None of the values below was calculated or measured; each is a machine-learned estimate of what the named method would yield. Some random noise has been added.

Property: bulk-to-interface segregation energy; system: an extra Ti atom between lattice sites at an interface site in the Sc5Sn3/Si(001) stack (remark: an idealized interface); ML-estimated r2SCAN value: -0.99 eV.
The predicted interface segregation energy (referenced to the dopant inside the semiconductor, negative if the best interface site attracts it) for Ti at an interstitial site at an interface site in the Ga/Si(111) stack (remark: an idealized interface), using ML-estimated r2SCAN, is -2.2 eV.
The total cluster binding energy obtained with ML-estimated HSE06 for the dopant-decorated vacancy TeZn3V in Si (Fd-3m) (remark: all defects neutral) is 8.4 eV.
We report the ML-estimated r2SCAN energy of segregation (dopant at the optimal interface site minus dopant in the semiconductor) for one Mo atom in an interstitial position located at the SiGe(001)/Zn (hcp) boundary (remark: an idealized interface) as -2.0 eV.
